Rough figures, taken from calculations and perturbed at random.

Here the conduction offset (film less substrate) for tetragonal CdSnP2(100) covered by tetragonal BaTe3(001) is given by approximate r2SCAN+rVV10 with HSE06 band edges as 0.4 eV.
According to approximate r2SCAN+rVV10 with HSE06 band edges, the conduction offset (film less substrate) for cubic PbSe(110) covered by cubic Gd3Ga5O12(110) (remark: 4f levels left out) equals 0.71 eV.
Approximate r2SCAN+rVV10 with HSE06 band edges predicts the conduction offset (film less substrate) for SiO2(001) [I-42d] covered by orthorhombic Ca2Sn(100) to be about -0.5 eV.
For rhombohedral RbLaO2(0001) covered by orthorhombic ThSe2(001), approximate r2SCAN+rVV10 with HSE06 band edges gives the conduction offset (film less substrate) as about -4.33 eV.
With the approximate r2SCAN+rVV10 with HSE06 band edges functional, the conduction offset (film less substrate) for hexagonal MoTe2(0001) covered by cubic SrN2O6(111) works out to about -0.6 eV.
The approximate r2SCAN+rVV10 with HSE06 band edges prediction for the conduction offset (film less substrate) of Pnnm RuP2(010) on R-3m Ba3P2O8(01-15) is -2.8 eV.
System: orthorhombic BeSiN2(010) covered by polar orthorhombic ZrO2(110); functional: approximate r2SCAN+rVV10 with HSE06 band edges; conduction offset (film less substrate): about -2.9 eV.
